## monoclinic Ba5SrAu4 (space group C2/m), (31-1)-oriented surface
ML-RPBE results
*OH adsorption energy ΔE from RPBE: -1.82 eV

## rhombohedral NaZrS2 (space group R-3m), (10-11)-oriented surface
ML-r²SCAN results
H adsorption energy (r2SCAN): -0.09 eV

## Mg5Ni4 (space group I4/mmm), (301) surface
ML-RPBE results
RPBE adsorption energy of Cl: -1.80 eV

## HfO3BN3 (space group Pm-3m), (100) surface
ML-RPBE results
RPBE adsorption energy of H: -0.02 eV

## orthorhombic Ag6AuSn (space group Pmm2), (001)-oriented surface
an ML model of the study of adsorption in HSE06 (starting from r²SCAN+rVV10's structures) results
HSE06 adsorption energy of H: 0.11 eV

## orthorhombic Ho2Co2SnC (space group Immm), (011)-oriented surface
an ML model of the study of adsorption in HSE06+D4 (starting from r²SCAN's structures) results
energy of adsorption of oxygen from D4-corrected HSE06: -1.86 eV

## Ta3CoB7 (space group Cmcm), (113) surface
ML-r²SCAN results
N adsorption energy (r2SCAN): -1.30 eV

## triclinic Nb9Se8 (space group P1), (100)-oriented surface
ML-RPBE results
*OH adsorption energy ΔE from RPBE: -0.72 eV

## trigonal Tl2Se (space group P-3m1), (0001)-oriented surface
ML-r²SCAN results
H adsorption energy (r2SCAN): 0.89 eV

## Zr5O2 (space group C2/c), (100) surface
ML-r²SCAN results
O adsorption energy (r2SCAN): -3.49 eV

## ZrHfSi (space group Cmcm), (021) surface
ML-r²SCAN results
energy of adsorption of OH (r²SCAN meta-GGA): -2.54 eV

## orthorhombic YbInFe10Ge3 (space group Cmc21), (131)-oriented surface
ML-RPBE results
RPBE adsorption energy of O: -0.99 eV